Estimates for ideal, clean interfaces

ML-predicted r2SCAN+rVV10 run on tetragonal Hf3Ge (110) on a CsCl-type ThTe (110) substrate finished: interfacial work of separation = 2.65 J/m2
ML-predicted r2SCAN+rVV10 run on tetragonal Fe2B (001) on a hexagonal Tc (10-11) substrate finished: interfacial work of separation = 5.81 J/m2
ML-predicted r2SCAN+rVV10 run on Fm-3m SrCl2(111) on R3m KNO3(11-20) finished: interfacial work of separation = 0.28 J/m2
ML-predicted r2SCAN+rVV10 run on tetragonal TaO2 (110) on an orthorhombic VB (010) substrate finished: interfacial work of separation = 3.61 J/m2
ML-predicted r2SCAN+rVV10 run on MoSi2-type TaNi2 (110) on a cubic SrHg (100) substrate finished: interfacial work of separation = 2.39 J/m2
ML-predicted r2SCAN+rVV10 run on Pm-3m HfRu(100) on P63mc ZnO(10-10) (remark: this method failed a lab check: work of separation) finished: interfacial work of separation = 2.93 J/m2
ML-predicted r2SCAN+rVV10 run on orthorhombic RuB2 (001) on a fcc Co (111) substrate finished: interfacial work of separation = 3.01 J/m2
ML-predicted r2SCAN+rVV10 run on hexagonal BN (0001) on an orthorhombic Ca2SiO4 (100) substrate finished: interfacial work of separation = 0.37 J/m2
ML-predicted r2SCAN+rVV10 run on Co (0001) on a Ti-terminated 211 MAX-type Ti2AlC (0001) substrate (remark: this method has passed no lab check, and failed one on pairs that react) finished: interfacial work of separation = 4.83 J/m2
ML-predicted r2SCAN+rVV10 run on tetragonal Nb3B2 (100) on a tetragonal Pr2O2Te (101) substrate (remark: this method failed a lab check: work of separation) finished: interfacial work of separation = 1.71 J/m2
ML-predicted r2SCAN+rVV10 run on trigonal PtSe2 (0001) on a tetragonal TiSb2 (110) substrate finished: interfacial work of separation = 0.7 J/m2
ML-predicted r2SCAN+rVV10 run on hexagonal MoSe2 (0001) on a zinc-blende BeTe (100) substrate finished: interfacial work of separation = 0.31 J/m2
ML-predicted r2SCAN+rVV10 run on C15 NdMg2 (100) on a cubic CdSe (100) substrate (remark: this method failed a lab check: work of separation) finished: interfacial work of separation = 2.22 J/m2
ML-predicted r2SCAN+rVV10 run on cubic ThN (111) on a hexagonal CdSe (10-10) substrate (remark: this method failed a lab check: work of separation) finished: interfacial work of separation = 1.76 J/m2
ML-predicted r2SCAN+rVV10 run on rhombohedral CuAlO2 (11-20) on an A-type Nd2O3 (0001) substrate finished: interfacial work of separation = 1.49 J/m2
ML-predicted r2SCAN+rVV10 run on hexagonal Ru (0001) on a cubic NaBr (110) substrate (remark: this method failed a lab check: work of separation) finished: interfacial work of separation = 0.74 J/m2